A fitted model's guesses for known or invented materials:

ML-r²SCAN+rVV10 with HSE06 band edges predicts that cadmium telluride (110) [F4̄3m] with a potassium magnesium fluoride (110) [Pm3̄m] overlayer has a valence band offset ΔE_v (positive if lower in CdTe) of -5.3 eV.
ML-r²SCAN+rVV10 with HSE06 band edges predicts that P-6m2 InSe(0001) on Fm-3m BaO(100) has a valence band offset ΔE_v (positive if lower in BaO) of -0.6 eV.
ML-r²SCAN+rVV10 with HSE06 band edges predicts that magnesium fluoride (100) [P4₂/mnm] with a cesium oxide (101̄4) [R3̄m] overlayer has a valence band offset ΔE_v (positive if lower in MgF₂) of 6.6 eV.
ML-r²SCAN+rVV10 with HSE06 band edges predicts that cesium lead bromide (010) [Pnma] with a zirconium trisulfide (001) [P2₁/m] overlayer has a valence band offset ΔE_v (positive if lower in CsPbBr₃) of -1.2 eV.
ML-r²SCAN+rVV10 with HSE06 band edges gives iridium trifluoride (011̄2) [R3̄c] with a magnesium iodide (0001) [P3̄m1] overlayer a valence band offset ΔE_v (positive if lower in IrF₃) of 0.1 eV.
ML-r²SCAN+rVV10 with HSE06 band edges predicts that P-3m1 MgBr2(0001) on P4/nmm LaSF(001) has a valence band offset ΔE_v (positive if lower in LaSF) of -1.1 eV.
ML-r²SCAN+rVV10 with HSE06 band edges predicts that gallium selenide (0001) [P6₃/mmc] with a lanthanum ferrite (110) [Pnma] overlayer has a valence band offset ΔE_v (positive if lower in GaSe) of -0.7 eV.
ML-r²SCAN+rVV10 with HSE06 band edges gives Pnma Sb2Se3(100) on P-3m1 CaMg2As2(0001) a valence band offset ΔE_v (positive if lower in CaMg₂As₂) of -1.1 eV.
ML-r²SCAN+rVV10 with HSE06 band edges predicts that P21/c Ag2SiS3(10-1) on Fm-3m GeTe(100) has a valence band offset ΔE_v (positive if lower in GeTe) of -1.6 eV.
ML-r²SCAN+rVV10 with HSE06 band edges predicts that terbium arsenate (100) [I4₁/amd] with a RbHoS₂(101̄4) [R3̄m] overlayer (remark: 4f levels left out) has a valence band offset ΔE_v (positive if lower in TbAsO₄) of 3.1 eV.
ML-r²SCAN+rVV10 with HSE06 band edges gives antimony selenide (101) [Pnma] with a silicon(110) [Fd3̄m] overlayer a valence band offset ΔE_v (positive if lower in Sb₂Se₃) of 0.3 eV.
ML-r²SCAN+rVV10 with HSE06 band edges predicts that tetraindium triselenide (100) [Pnnm] with a sodium chloride (100) [Fm3̄m] overlayer has a valence band offset ΔE_v (positive if lower in In₄Se₃) of -3.3 eV.
ML-r²SCAN+rVV10 with HSE06 band edges gives indium monoselenide (0001) [P6₃/mmc] with a magnesium aluminate (110) [Fd3̄m] overlayer a valence band offset ΔE_v (positive if lower in InSe) of -2.1 eV.
ML-r²SCAN+rVV10 with HSE06 band edges predicts that strontium disulfide (100) [I4/mcm] with a KDyS₂(0001) [R3̄m] overlayer (remark: 4f levels left out) has a valence band offset ΔE_v (positive if lower in SrS₂) of 0.9 eV.
ML-r²SCAN+rVV10 with HSE06 band edges gives R-3m Sr3V2O8(0001) on R-3c Ga2O3(01-12) a valence band offset ΔE_v (positive if lower in Ga₂O₃) of -0.4 eV.
ML-r²SCAN+rVV10 with HSE06 band edges gives indium monotelluride (0001) [R3m] with a silica(001) [I4̄2d] overlayer a valence band offset ΔE_v (positive if lower in InTe) of -4.1 eV.
ML-r²SCAN+rVV10 with HSE06 band edges gives barium titanate (112̄0) [R3m] with a copper scandium oxide (101̄0) [P6₃/mmc] overlayer a valence band offset ΔE_v (positive if lower in BaTiO₃) of 2.1 eV.
ML-r²SCAN+rVV10 with HSE06 band edges gives tin dioxide (110) [P4₂/mnm] with a strontium fluoride (110) [Fm3̄m] overlayer a valence band offset ΔE_v (positive if lower in SnO₂) of -2.0 eV.
ML-r²SCAN+rVV10 with HSE06 band edges predicts that Fm-3m MgO(100) on Cmcm InPO4(011) has a valence band offset ΔE_v (positive if lower in InPO₄) of 1.1 eV.
ML-r²SCAN+rVV10 with HSE06 band edges gives Imma NiFe2O4(011) [spinel (111)] on P42/mnm TiO2(110), fit 2 a valence band offset ΔE_v (positive if lower in TiO₂) of 1.0 eV.
ML-r²SCAN+rVV10 with HSE06 band edges predicts that tungsten diselenide (0001) [P6₃/mmc] with a strontium zirconate (110) [Pm3̄m] overlayer, lattice match 2 has a valence band offset ΔE_v (positive if lower in WSe₂) of -1.9 eV.
ML-r²SCAN+rVV10 with HSE06 band edges predicts that Ba₃Nb₂O₈(0001) [R3̄m] with a barium orthotitanate (010) [P2₁/c] overlayer has a valence band offset ΔE_v (positive if lower in Ba₃Nb₂O₈) of 0.7 eV.
ML-r²SCAN+rVV10 with HSE06 band edges predicts that magnesium telluride (112̄0) [P6₃mc] with a VFeSb(100) [F4̄3m] overlayer has a valence band offset ΔE_v (positive if lower in MgTe) of 1.1 eV.
ML-r²SCAN+rVV10 with HSE06 band edges predicts that zirconium molybdate (001) [C2/c] with a tungsten diselenide (0001) [P6₃/mmc] overlayer has a valence band offset ΔE_v (positive if lower in ZrMo₂O₈) of 3.7 eV.